Approximate values: calculated results with some random noise added.

Q: What is the approximate r2SCAN+rVV10 with HSE06 band edges electron barrier from the lower sheet into the upper for a vertical MoTeS/SnSe2 heterostructure of monolayers? A: 0.73 eV.
Next is a vertical PtS2/WS2 heterostructure of monolayers, where approximate r2SCAN+rVV10 with HSE06 band edges puts the electron barrier from the lower sheet into the upper at about -0.40 eV.
Q: What is the approximate r2SCAN+rVV10 with HSE06 band edges electron barrier from the lower sheet into the upper for a vertical Mo0.5W0.5Se2/BiITe heterostructure of monolayers? A: about 1.09 eV.
If approximate r2SCAN+rVV10 with HSE06 band edges is used for a vertical Mo0.75W0.25Se2/PtSeS heterostructure of monolayers, the resulting electron barrier from the lower sheet into the upper is 0.52 eV.
Within approximate r2SCAN+rVV10 with HSE06 band edges, the electron barrier from the lower sheet into the upper for WSe2 on PbI2 comes to 0.8 eV.
With approximate r2SCAN+rVV10 with HSE06 band edges, the electron barrier from the lower sheet into the upper for a vertical PbO/In2Se3-tet heterostructure of monolayers is 2.32 eV.
Approximate r2SCAN+rVV10 with HSE06 band edges electron barrier from the lower sheet into the upper for LaOCl on GeI2: about 0.67 eV.
Approximate r2SCAN+rVV10 with HSE06 band edges electron barrier from the lower sheet into the upper for a vertical BiITe/GaS heterostructure of monolayers: -1.04 eV.
In the case of a vertical BiOCl/TiNBr heterostructure of monolayers, the electron barrier from the lower sheet into the upper from approximate r2SCAN+rVV10 with HSE06 band edges is about 0.77 eV.
For ZnPS3 on PtSSe, we find the approximate r2SCAN+rVV10 with HSE06 band edges electron barrier from the lower sheet into the upper to be about 0.78 eV.
[approximate r2SCAN+rVV10 with HSE06 band edges] The electron barrier from the lower sheet into the upper for a vertical InSe/HfNI heterostructure of monolayers is -0.12 eV.
This section concerns a vertical BiTeI/InSe heterostructure of monolayers, whose electron barrier from the lower sheet into the upper in approximate r2SCAN+rVV10 with HSE06 band edges is -0.57 eV.
Note that the approximate r2SCAN+rVV10 with HSE06 band edges electron barrier from the lower sheet into the upper for a vertical ZrSeS/MoTe2 heterostructure of monolayers is -0.52 eV.
According to approximate r2SCAN+rVV10 with HSE06 band edges, the electron barrier from the lower sheet into the upper for MoO3 on HfNBr (remark: unreliable, as it has next to no gap) equals about -2.5 eV.
The value we adopt for the approximate r2SCAN+rVV10 with HSE06 band edges electron barrier from the lower sheet into the upper of PtTeSe on In2Se3-oct is about 0.83 eV.
Density functional theory with approximate r2SCAN+rVV10 with HSE06 band edges puts the electron barrier from the lower sheet into the upper for a vertical InOCl/BN heterostructure of monolayers at -3.3 eV.
The table lists the approximate r2SCAN+rVV10 with HSE06 band edges electron barrier from the lower sheet into the upper for CdI2 on GaS as about 0.2 eV.
